Surrogate-model predictions for possibly hypothetical materials

formula  symmetry  case  theory  result
Cs2SrCaN6O12  P-1, No. 2  -  ML-r²SCAN  lattice contribution to the thermal conductivity at 300 K (directional average, single isotope per element, r2SCAN + BTE) 0.9 W m-1 K-1
NaI·H2O  Pmma, No. 51  at T = 300 K  ML-r²SCAN  lattice thermal conductivity κ_pure of isotopically pure material 1.2 W m-1 K-1
Li2SO4  P21/c  at 300 K  ML-r2SCAN+rVV10  lattice thermal conductivity κ_pure of isotopically pure material 3 W m-1 K-1
Mg3Al2P4  P-42m, No. 111  temperature: 300  ML-r2SCAN+rVV10  lattice contribution to the thermal conductivity at 300 K (directional average, single isotope per element, r2SCAN + BTE) 6 W m-1 K-1
Ba2Al6In4Se3S14  Pmn21  temperature: 300  ML-r²SCAN  lattice contribution to the thermal conductivity at 300 K (directional average, single isotope per element, r2SCAN + BTE) 0.7 W m-1 K-1
FrYMnSe3  Cmcm, No. 63  at T = 300 K  ML-r²SCAN  lattice thermal conductivity κ_pure of isotopically pure material 1.4 W m-1 K-1
Cu2WO4  P-1, No. 2  temperature: 300  ML-r²SCAN  lattice contribution to the thermal conductivity at 300 K (directional average, single isotope per element, r2SCAN + BTE) 1.1 W m-1 K-1
BaSeO3  Pnma, No. 62  -  ML-r²SCAN  lattice contribution to the thermal conductivity at 300 K (directional average, single isotope per element, r2SCAN + BTE) 2.2 W m-1 K-1
Li2ZrGeSe4  P2/m, No. 10  at T = 300 K  ML-r²SCAN  lattice thermal conductivity κ_pure of isotopically pure material 1.3 W m-1 K-1
Cs7Fe4S8  Cc, No. 9  at T = 300 K  ML-r2SCAN+rVV10  lattice thermal conductivity κ_pure of isotopically pure material 0.4 W m-1 K-1
NaGaTe2  Pmc21, No. 26  -  ML-r²SCAN  lattice contribution to the thermal conductivity at 300 K (directional average, single isotope per element, r2SCAN + BTE) 1.3 W m-1 K-1
Sc2OS2  P-3m1, No. 164  temperature: 300  ML-r2SCAN+rVV10  lattice contribution to the thermal conductivity at 300 K (directional average, single isotope per element, r2SCAN + BTE) 9 W m-1 K-1